Machine-learning estimates for known or invented materials (not simulated directly):

Compound	Symmetry	Theory	Result
Y2SbMgO	P4/mmm, #123	ML-DFT (r2SCAN)	permittivity at 633 nm (ε2) 8.4
P7H13N5	P-1, #2	ML-r²SCAN+rVV10 shifted to the HSE06 gap	birefringence at 589 nm 0.104
BaZrWN4	P21/m, #11	ML-DFT (r2SCAN)	mean sound speed 2.00 km/s
Sr3P6O6N8	P-4	ML-DFT (r2SCAN)	hole Frohlich coupling 5.4